Learned estimates of DFT results:

According to ML-DFT (r2SCAN), As2 Ca1 Pd4 (Cmmm, no. 65) has a plasma frequency of 4.43 eV.
At the ML-DFT (r2SCAN) level, Ni3 Si1 Y1 (P4mm, no. 99) shows a plasma frequency of 4.33 eV.
According to ML-DFT (r2SCAN), Ca2 Fe1 (I4/mmm, no. 139) has a plasma frequency of 3.21 eV.
At the ML-r2SCAN+rVV10 level, Sb1 Se2 Y4 (Cmcm, no. 63) shows a plasma frequency of 2.10 eV.
According to ML-DFT (r2SCAN), C1 Hf1 Sb1 Zr1 (P-6m2, no. 187) has a plasma frequency of 4.93 eV.
According to ML-DFT (r2SCAN), Bi1 Ga1 Sn3 (P21/m, no. 11) has a plasma frequency of 5.05 eV.
According to ML-r2SCAN+rVV10, S10 Ti4 V1 (P2, no. 3) has a plasma frequency of 0.78 eV.
According to ML-DFT (r2SCAN), C2 Mn3 Pb1 Si3 Zr4 (P4/n, no. 85) has a plasma frequency of 1.72 eV.
At the ML-DFT (r2SCAN) level, Ge4 Pd6 Pt1 Si3 Y12 (I4mm, no. 107) shows a plasma frequency of 1.76 eV.
According to ML-DFT (r2SCAN), Ga3 Ir1 Y2 (P63/mmc, no. 194) has a plasma frequency of 2.44 eV.
At the ML-r2SCAN+rVV10 level, Sb3 Te1 Y4 (Pm-3m, no. 221) shows a plasma frequency of 3.48 eV.
According to ML-r2SCAN+rVV10, Hg1 Ni1 Sb2 Se4 (R3m, no. 160) has a plasma frequency of 1.13 eV.